the In0.75Al0.25As/Zn0.1875Mg0.8125S interface, (001) orientation, at the in-plane lattice constant of InP was studied in ML-HSE06 + spin-orbit coupling (remark: this method failed a lab check), where its electron barrier from the first layer into the second equals 0.8 eV.

RbHf2Zr4As3Se6 (C2/m) was studied in ML-GGA-PBEsol, where its shear modulus equals 23 GPa.

Ca2La8Cr5Ti5O30 (P-1) was studied in ML-r2SCAN+U, where its energy of formation equals -3.4 eV/atom.

Within ML-r2SCAN+rVV10, GeSbTe glass (atomic ratio Ge:Sb:Te = 33:17:50) (remark: a learned potential made the glass) is found to have a formation energy of 0.0 eV/atom.

The (101) facet of BaSnP (P4/nmm) was studied in ML-r2SCAN+rVV10, where its work function equals 3.0 eV.

Within ML-r2SCAN+rVV10, the (01-15) facet of ordered Ba2Ca2Si0.5Ge0.5P (R-3m) is found to have a surface energy of 0.6 J/m2.

amorphous Ge30Te54S16 was studied in ML-r2SCAN+rVV10 (remark: a learned potential made the glass), where its density equals 4.9 g/cm³.

Within ML-r²SCAN, FeTaB glass (atomic ratio Fe:Ta:B = 86:6:8) (remark: a learned potential made the glass) is found to have a density of 8.4 g/cm³.

Fm-3m Au(100) on F-43m NbRuSb(110) was studied in ML-r2SCAN+rVV10 with HSE06 band edges (remark: this method failed a lab check), where its electron barrier equals 0.4 eV.

6H-SiC(0001) covered by Ta3B4 was studied in ML-r2SCAN with HSE06 band edges (remark: this method failed a lab check), where its electron barrier equals 0.7 eV.

NH4H2PO2 (Cmme) was studied in ML-r2SCAN+rVV10, where its bulk modulus equals 20 GPa.

Within ML-HSE, Ba3Ga3SbSi2O14 (P321) is found to have an estimated band gap of 5.3 eV.

the In0.3125Al0.6875Sb/InSb interface, (001) orientation, at the in-plane lattice constant of Zn0.375Cd0.625Se was studied in ML-HSE06 + spin-orbit coupling (remark: this method failed a lab check), where its hole barrier from the first layer into the second equals -0.5 eV.

Al26.7Sc9Si3.5O60.7 glass was studied in ML-r²SCAN (remark: a learned potential made the glass), where its formation energy equals -3.2 eV/atom.

Fm-3m VH2(111) on I-42m Cu2HgGeS4(001) was studied in ML-r2SCAN+rVV10 with HSE06 band edges (remark: this method failed a lab check), where its electron barrier equals 0.2 eV.

Within ML-HSE06 + spin-orbit coupling, the Zn0.9375Cd0.0625S0.375Se0.625/In0.375Ga0.625As0.625P0.375 interface, (001) orientation, at the in-plane lattice constant of Si0.8125Ge0.1875 (remark: this method failed a lab check) is found to have a hole barrier from the first layer into the second of -1.0 eV.